Calculated results with some random noise added

rock-salt MgO, nearest-neighbour configuration of substitutional F on the O site and substitutional F on the O site / approximate HSE06 / binding energy (positive if they attract) (Fermi level at the conduction band's bottom): 0.66 eV
baddeleyite-type HfO2, nearest-neighbour configuration of the Ti_Hf substitutional defect and Ca occupying one Hf site / approximate HSE06 (remark: the host may rearrange around Ca_Hf–Ti_Hf(0); the host may rearrange around Ca_Hf(0)) / binding energy (positive if they attract) (between neutral defects): 0.37 eV